Co2IrIn3 (P4/mmm, no. 123) by ML-r2SCAN → G 67 GPa
MgFeF4 (Cmmm, no. 65) by ML-r2SCAN+U (remark: without LO-TO splitting) → ω_max(Γ) 534 cm⁻¹
Cu2Al2OSe3 (C2, no. 5), H_i defect by ML-r2SCAN with HSE06 band edges (remark: further charges may be stable) → (0/1-) acceptor level above the valence band 1.04 eV
Hf3GeO8 (P-1, no. 2), neutral V_Ge defect, Ge-rich by ML-r2SCAN → defect formation enthalpy ΔHf 9.45 eV
film of BaLu on a-Al2O3 by ML-r2SCAN (remark: a learned potential made the glass; this method failed a lab check) → WF_eff 3.24 eV
hexagonal V2AlC (0001)/cubic CaF2 (110) by ML-r2SCAN+rVV10 with HSE06 band edges (remark: this method failed a lab check) → n-SBH 2.35 eV
AmSe2Cl2 (C2/m, no. 12), (023) surface plane by ML-r2SCAN+rVV10 → work function 5.75 eV
melt-quenched amorphous Al0.52Pb0.41Nb0.07O1.36 by ML-r2SCAN with HSE06's shift (remark: a learned potential made the glass; this method failed a lab check) → predicted E_Tauc 3.56 eV
Na5Pu3Np2Fe5O30 (I4/mmm) by ML-HSE06 → predicted energy band gap 2.05 eV
Hf24Sn7OsO64 (Cm, no. 8) by ML-r2SCAN → formation energy from the elements -3.24 eV/atom
Pr4NS3Cl3 (Cmc21, no. 36), (110) surface plane by ML-r2SCAN → E_surf 0.46 J m-2
AgC3O5N5 (P21/c, no. 14), T/K = 300 by ML-r2SCAN → phonon thermal conductivity of the isotopically pure crystal 0.88 W m-1 K-1
HgW2Se2S2 (P63/mmc, no. 194) by ML-r2SCAN → electronic contribution to the dielectric constant from r2SCAN 12.1
melt-quenched amorphous Se0.67Sb0.33 by ML-r2SCAN+D3 (remark: a learned potential made the glass) → predicted Eg (without band tails) 1.08 eV
Ba3Ti2O7 (I4/mmm), Ba migration by the vacancy mechanism, charge: 2, path: the easiest by ML-r2SCAN on a learned potential's paths → Em 2.46 eV
junction between PbGeO3 and K0.5Na0.5Ta0.25Nb0.75O3 (substrate: NdGaO3(001)) by an ML model of a dielectric-dependent hybrid+SOC (remark: this method failed a lab check) → conduction-band offset (K0.5Na0.5Ta0.25Nb0.75O3 minus PbGeO3) 1.45 eV